* KHgF3(100) on a hexagonal GaN(10-10) substrate: ML-r²SCAN+rVV10 with HSE06 band edges valence offset (film less substrate) -0.89 eV
* ScAuSn(100) on a SrN2O6(110) substrate: ML-r²SCAN+rVV10 with HSE06 band edges valence offset (film less substrate) 5.36 eV